Compound, Symmetry, System, Method, κph ∥ c [W/(m·K)]
iron chromium oxide Fe3CrO6, "R-3, no. 148", at 300 kelvin, ML-r2SCAN+U, 12.1
strontium calcium oxide Sr2CaO3, "C2/c, no. 15", at 300 kelvin, ML-r2SCAN, 4.9
Ag2SrZn3Ga2S8, "P1, no. 1", at 300 kelvin, ML-r2SCAN, 1.14
CuNOF4, "Cc, no. 9", at 300 kelvin, ML-r2SCAN+U, 1.89
EuMoO4Cl, "P-1, no. 2", at 300 kelvin, ML-r2SCAN, 1.95
α-PtO2, "P6_3mc, no. 186", at 300 kelvin, ML-r2SCAN+rVV10, 7.7
Y2Te2S, Immm, at 300 K, ML-r2SCAN+rVV10, 2.53
Ca2BN2F, Pnma, at 300 K, ML-r2SCAN, 3.53
Ag3VSe2S2, "Cmm2, no. 35", at 300 kelvin, ML-r2SCAN+rVV10, 1.10
calcium manganese nitride Ca7MnN6, "Pbcn, no. 60", at 300 kelvin, ML-r2SCAN+rVV10, 3.42
Ca2ScAlGa2Se8, "P1, no. 1", at 300 kelvin, ML-r2SCAN+rVV10, 0.85
EuPO4, "Pmm2, no. 25", at 300 kelvin, ML-r2SCAN, 4.1
AgIn(SeO4)2, "C2/m, no. 12", at 300 kelvin, ML-r2SCAN, 0.74
cesium gold phosphide Cs2AuP, "Cmcm, no. 63", at 300 kelvin, ML-r2SCAN+rVV10, 0.82
Sr2Si3Bi4Te14Se2, "R3, no. 146", at 300 kelvin, ML-r2SCAN+rVV10, 0.355
ScGaSeO3F4, "R-3, no. 148", at 300 kelvin, ML-r2SCAN, 2.68